Machine-learning estimates, not calculations

- WTe<sub>2</sub> (001) covered by AuSn (10-11): surrogate r2SCAN+rVV10 work of separation 0.6 J/m²
- Zr (10-10) covered by CuSe<sub>2</sub> (101): surrogate r2SCAN+rVV10 work of separation 4.3 J/m²